Estimates, from a fitted model

Columns: ML-estimated static dielectric constant; ML-estimated volume per atom [Å³ per atom]; ML-estimated Debye temperature [K]
LiPrS2: 18.6 21.4 310
CsMgAsO4: 6.8 17.51 300
PdIn₂O₄: 11.5 12.72 370
Te₃Br₂: 26.4 33.2 140
DyNbO₆Pt: 18.1 12.27 400
CaCu3Sn4O12: 18.1 10.98 550
La₂BaWO₆: 23.2 15.25 330
Ca₄ErB₃Se₁₀ (#8): 11.5 24.2 230
TiVN₃ (#15): 33.3 11.08 570
I41/amd Bi0.82Y0.18VO4: 34.1 14.02 320
Zn2SnGeTe5: 21.0 30.0 180
NaSr₃SbO₆ (#167): 13.8 14.43 410
La4Ti4TcGe2O20: 26.5 12.61 430
Sr₄ErB₃O₁₀: 10.5 13.47 410
Sr₃Fe₄O₉: 19.0 13.22 430
Ca₂ZnWO₆: 22.8 11.70 440